Surrogate-model predictions for known or invented materials (not first-principles results).

crystal  symmetry  case  theory  remark  result
BaAg2SnO3Se  P1  -  ML-HSE06  -  high-frequency dielectric constant 4.85
Fe4S3  P6_3/m, hexagonal  (0001)-oriented surface  ML-r²SCAN  -  surface energy σ 0.37 J/m2
AgF4La  Pnma, orthorhombic  -  ML-r²SCAN  -  static dielectric constant κ 12.4
B2Co2Na  I4/mmm, tetragonal  -  ML-r²SCAN  without LO-TO splitting  highest Γ-point phonon frequency 709 cm-1
As2CaZn2  P-3m1, trigonal  neutral point defect V_As, As-rich  ML-r²SCAN  -  E_form 3.34 eV
AlCo6Mn5  Immm, orthorhombic  (013)-oriented surface  ML-r²SCAN  -  surface energy σ 2.47 J/m2
Bi2O5Ti  Cmcm, orthorhombic  -  ML-DD-r²SCANH  -  estimated band gap 3.28 eV
S4Te3  R-3m, rhombohedral  -  ML-r²SCAN  -  estimated band gap 0.00 eV
Co9Hf2Y  R-3m, rhombohedral  (20-25)-oriented surface  ML-r²SCAN  -  electron work function 3.87 eV
orthorhombic Ta3N5(110)/hexagonal PtSn(10-10)  -  -  ML-r²SCAN+rVV10  this method failed a lab check  work of separation W_sep 1.20 J/m2
C2N2VY3  P6_3/mmc, hexagonal  (0001)-oriented surface  ML-r²SCAN  -  electron work function 3.65 eV
monolayer MoSe2 on TiN(110)  -  -  ML-r²SCAN+rVV10 with HSE06 band edges  this method failed a lab check  φBn 0.42 eV
ZrZn on a 6H-SiC(000-1) substrate  -  -  ML-r²SCAN  -  interfacial energy per unit area (γ_int) 1.61 J/m2
HfO2 (hafnium oxide)  Pbca, orthorhombic  point defect Sc_Hf, in the growth that favours it most  ML-r²SCAN with HSE06 band edges  further charges may be stable  formation energy with the Fermi level at midgap -0.18 eV
In0.25Ga0.75As/AlAs0.8125Sb0.1875 on In0.9375Ga0.0625As(110)  -  -  ML-HSE06 + spin-orbit coupling  this method failed a lab check  barrier height for electrons going from In0.25Ga0.75As to AlAs0.8125Sb0.1875 1.00 eV
Na(110) on NaTaO3(010) (orthorhombic perovskite structure)  -  -  ML-r²SCAN+rVV10 with HSE06 band edges  -  φBn -0.08 eV
Y3Zr4Nb2Al12Co8  Cm  -  ML-r²SCAN  -  estimated band gap 0.00 eV
Ba3Ni2PdPt6  R-3m, rhombohedral  -  ML-r²SCAN  -  bulk modulus 120 GPa
amorphous Zr58La24Ga18 oxynitride with 23% N  -  -  ML-r²SCAN  a learned potential made the glass  static relative permittivity εr 24.1
Ag4Br6Li  Amm2, orthorhombic  -  ML-r²SCAN+rVV10  -  plasma frequency ωp 1.77 eV
junction between Sr0.5Ca0.5Zr0.25Ti0.75O3 and LaGaO3, (001) orientation, at the in-plane lattice constant of LaAlO3  -  -  an ML model of a dielectric-dependent hybrid + spin-orbit coupling  this method failed a lab check  barrier height for electrons going from Sr0.5Ca0.5Zr0.25Ti0.75O3 to LaGaO3 1.80 eV
hexagonal InGaO3(0001)/orthorhombic Ca2Ge(001)  -  -  ML-r²SCAN+rVV10  this method failed a lab check  work of separation W_sep 2.16 J/m2
orthorhombic Cu3PSe4(010)/cubic GaSb(100)  -  -  ML-r²SCAN+rVV10  this method failed a lab check  work of separation W_sep 0.61 J/m2
CaO8Ta2Zr  C2, monoclinic  -  ML-HSE06  without LO-TO splitting  highest Γ-point phonon frequency 864 cm-1